Approximate values: calculated results with some random noise added.

The approximate r2SCAN+rVV10 with HSE06 band edges number for the valence band offset ΔEv (positive if lower in the top layer) of MoSeTe on In2Se3-oct (remark: unreliable, as it has next to no gap; this method failed a lab check: barrier for holes) is -1.69 eV.
For a bilayer with copper tungsten sulfide on top of indium monoselenide (remark: this method failed a lab check: barrier for holes), the valence band offset ΔEv (positive if lower in the top layer) at the approximate r2SCAN+rVV10 with HSE06 band edges level of theory is -0.36 eV.
Question: For a bilayer with CH on top of zirconium nitride chloride (remark: unreliable, as it has next to no gap; this method failed a lab check: barrier for holes), what is the valence band offset ΔEv (positive if lower in the top layer) in approximate r2SCAN+rVV10 with HSE06 band edges? Answer: -1.95 eV.
With approximate r2SCAN+rVV10 with HSE06 band edges, the valence band offset ΔEv (positive if lower in the top layer) for a bilayer with lead iodide on top of WSi2N4 (remark: this method failed a lab check: barrier for holes) is about 1.23 eV.
Turning to a bilayer with WSi2N4 on top of molybdenum sulfide selenide (remark: this method failed a lab check: barrier for holes), the approximate r2SCAN+rVV10 with HSE06 band edges valence band offset ΔEv (positive if lower in the top layer) amounts to -0.5 eV.
For reference, the approximate r2SCAN+rVV10 with HSE06 band edges valence band offset ΔEv (positive if lower in the top layer) for a bilayer with WSi2N4 on top of MoTeSe (remark: this method failed a lab check: barrier for holes) is about 0.59 eV.
The valence band offset ΔEv (positive if lower in the top layer) for a bilayer with platinum diselenide on top of hafnium disulfide (remark: this method failed a lab check: barrier for holes), according to approximate r2SCAN+rVV10 with HSE06 band edges, is -0.66 eV.
In approximate r2SCAN+rVV10 with HSE06 band edges, the valence band offset ΔEv (positive if lower in the top layer) associated with a bilayer with platinum disulfide on top of MoSi2N4 (remark: this method failed a lab check: barrier for holes) is 0.50 eV.
For a bilayer with tin disulfide on top of titanium nitride bromide (remark: this method failed a lab check: barrier for holes), approximate r2SCAN+rVV10 with HSE06 band edges gives the valence band offset ΔEv (positive if lower in the top layer) as about 0.26 eV.
If approximate r2SCAN+rVV10 with HSE06 band edges is used for a bilayer with magnesium hydroxide on top of gallium(II) sulfide (remark: this method failed a lab check: barrier for holes), the resulting valence band offset ΔEv (positive if lower in the top layer) is about -1.14 eV.
With approximate r2SCAN+rVV10 with HSE06 band edges, the valence band offset ΔEv (positive if lower in the top layer) for a bilayer with ZrSSe on top of tin diselenide (remark: this method failed a lab check: barrier for holes) is about 0.12 eV.
Approximate r2SCAN+rVV10 with HSE06 band edges predicts the valence band offset ΔEv (positive if lower in the top layer) for GeS on MgPSe3 (remark: this method failed a lab check: barrier for holes) to be -1.0 eV.
With approximate r2SCAN+rVV10 with HSE06 band edges, the valence band offset ΔEv (positive if lower in the top layer) for a bilayer with MoSSe on top of tin disulfide (remark: this method failed a lab check: barrier for holes) is about -1.62 eV.
Evaluating the valence band offset ΔEv (positive if lower in the top layer) for YOI on LaOBr (remark: this method failed a lab check: barrier for holes) with approximate r2SCAN+rVV10 with HSE06 band edges gives about -1.1 eV.
The short answer is that the approximate r2SCAN+rVV10 with HSE06 band edges valence band offset ΔEv (positive if lower in the top layer) for a bilayer with gallium selenide on top of Mo0.25W0.75S2 (remark: this method failed a lab check: barrier for holes) is about 0.1 eV.
